Machine-learning estimates, not calculations

Q: What does ML-estimated r²SCAN+rVV10 give for a TaS3 (10-1) (P2_1/m)/NbTe2 (20-1) (C2/m) junction?
A: The work of separation (WoS) is 0.3 J/m^2.

Task: estimate the ML-estimated r²SCAN+rVV10 result for a SrAg5 (0001) (P6/mmm)/Ba5Ta4O15 (0001) (P-3m1) junction (remark: this method failed a lab check: work of separation).
Answer: work of separation (WoS) 1.1 J/m^2

Q: What does ML-estimated r²SCAN+rVV10 give for a Mo2GaC (0001) (P6_3/mmc)/ZrO2 (001) (P4_2/nmc) junction (remark: this method failed a lab check: work of separation)?
A: The work of separation (WoS) is 2.4 J/m^2.

Task: estimate the ML-estimated r²SCAN+rVV10 result for a Co2MnAl (100) (Fm-3m)/Rb2S (110) (Fm-3m) junction (remark: this method failed a lab check: work of separation).
Answer: work of separation (WoS) 0.9 J/m^2

Task: estimate the ML-estimated r²SCAN+rVV10 result for an Y2C (0001) (R-3m)/GeSe (100) (Pnma) junction (remark: this method failed a lab check: work of separation).
Answer: work of separation (WoS) 2.1 J/m^2

Task: estimate the ML-estimated r²SCAN+rVV10 result for a Tc (0001) (P6_3/mmc)/GaAs (110) (F-43m) junction (remark: this method failed a lab check: work of separation).
Answer: work of separation (WoS) 2.3 J/m^2

Q: What does ML-estimated r²SCAN+rVV10 give for a LaMg (110) (Pm-3m)/HfRu (111) (Pm-3m) junction?
A: The work of separation (WoS) is 3.4 J/m^2.

Task: estimate the ML-estimated r²SCAN+rVV10 result for Cmcm ZrTe5(021) on Cmcm Ta3N5(001) (remark: this method failed a lab check: work of separation).
Answer: work of separation (WoS) 0.5 J/m^2

Task: estimate the ML-estimated r²SCAN+rVV10 result for CuPd(110) on N-ended MoN(11−20) (δ-MoN structure) (remark: this method has passed no lab check, and failed one on pairs that react).
Answer: interfacial cleavage energy 2 J/m^2

Task: estimate the ML-estimated r²SCAN+rVV10 result for Fm-3m YSb(100) on Cmce LaOS(110) (remark: this method failed a lab check: work of separation).
Answer: work of separation (WoS) 0.8 J/m^2

Q: What does ML-estimated r²SCAN+rVV10 give for a LaPd3 (100) (Pm-3m)/Cu2ZnGeTe4 (001) (I-4) junction (remark: this method failed a lab check: work of separation)?
A: The work of separation (WoS) is 2.4 J/m^2.

Task: estimate the ML-estimated r²SCAN+rVV10 result for Pm-3m CoGa(110) on Pm-3m BaSnO3(100) (remark: this method failed a lab check: work of separation).
Answer: work of separation (WoS) 1.8 J/m^2

Q: What does ML-estimated r²SCAN+rVV10 give for an Al (111) (Fm-3m)/YNbO4 (22-1) (C2/c) junction (remark: this method failed a lab check: work of separation)?
A: The work of separation (WoS) is 1 J/m^2.

Q: What does ML-estimated r²SCAN+rVV10 give for a FeSi (110) (P2_13)/BaBiO3 (111) (C2/m) junction?
A: The work of separation (WoS) is 2.8 J/m^2.

Task: estimate the ML-estimated r²SCAN+rVV10 result for Pm-3m LiTl(100) on R-3m KNdTe2(10-11) (remark: this method failed a lab check: work of separation).
Answer: work of separation (WoS) 0.5 J/m^2

Q: What does ML-estimated r²SCAN+rVV10 give for a PdGa (110) (P2_13)/NbTe4 (100) (P4/mcc) junction?
A: The work of separation (WoS) is 1.2 J/m^2.

Q: What does ML-estimated r²SCAN+rVV10 give for Ibam V6Si5(010) on C2/m NbTe2(10-1)?
A: The work of separation (WoS) is 1.4 J/m^2.

Task: estimate the ML-estimated r²SCAN+rVV10 result for an YCuO2 (11-20) (P6_3/mmc)/MgPSe3 (0001) (R-3) junction.
Answer: work of separation (WoS) 0.4 J/m^2

Task: estimate the ML-estimated r²SCAN+rVV10 result for a Ge (110) (Fd-3m)/TiPtGe (100) (F-43m) junction.
Answer: work of separation (WoS) 2.3 J/m^2

Task: estimate the ML-estimated r²SCAN+rVV10 result for a LuIr2 (110) (Fd-3m)/Nb3Al2C (110) (P4_132) junction.
Answer: work of separation (WoS) 5.2 J/m^2

Task: estimate the ML-estimated r²SCAN+rVV10 result for a Rh (110) (Fm-3m)/Ag2O3 (010) (Fdd2) junction (remark: this method failed a lab check: work of separation).
Answer: work of separation (WoS) 4.3 J/m^2

Q: What does ML-estimated r²SCAN+rVV10 give for a Mg (10-11) (P6_3/mmc)/Pd (100) (Fm-3m) junction?
A: The work of separation (WoS) is 3.9 J/m^2.

Task: estimate the ML-estimated r²SCAN+rVV10 result for I41/amd HfSiO4(100) on P21/c Ag2SiS3(10-1).
Answer: work of separation (WoS) 0.3 J/m^2

Q: What does ML-estimated r²SCAN+rVV10 give for an YAlO3 (100) (Pnma)/LiTa3O8 (110) (C2/c) junction?
A: The work of separation (WoS) is 1 J/m^2.

Task: estimate the ML-estimated r²SCAN+rVV10 result for a ZrB12 (111) (Fm-3m)/Si (100) (Fd-3m) junction (remark: this method failed a lab check: work of separation).
Answer: work of separation (WoS) 3.1 J/m^2

Task: estimate the ML-estimated r²SCAN+rVV10 result for Pt(001) on Ga2O3(0001) (corundum structure) (remark: this method failed a lab check: a work of adhesion's change between two substrates).
Answer: interfacial cleavage energy 1.3 J/m^2

Q: What does ML-estimated r²SCAN+rVV10 give for an YScO3 (100) (Pnma)/ZnS (100) (F-43m) junction?
A: The work of separation (WoS) is 1 J/m^2.

Q: What does ML-estimated r²SCAN+rVV10 give for an In2Ge2O7 (010) (C2/m)/BaTe (100) (Fm-3m) junction?
A: The work of separation (WoS) is 1.1 J/m^2.

Task: estimate the ML-estimated r²SCAN+rVV10 result for a Ru (0001) (P6_3/mmc)/LaBi (100) (Fm-3m) junction.
Answer: work of separation (WoS) 2.3 J/m^2

Q: What does ML-estimated r²SCAN+rVV10 give for MoC (10−10) covered by Ta (110) (remark: this method has passed no lab check, and failed one on pairs that react)?
A: The interfacial cleavage energy is 6.3 J/m^2.

Task: estimate the ML-estimated r²SCAN+rVV10 result for a Ni3Si (100) (Pm-3m)/BaHCl (001) (P4/nmm) junction (remark: this method failed a lab check: work of separation).
Answer: work of separation (WoS) 0.8 J/m^2

Q: What does ML-estimated r²SCAN+rVV10 give for a Sr3GeO (001) (Pnma)/CsAu (110) (Pm-3m) junction?
A: The work of separation (WoS) is 0.7 J/m^2.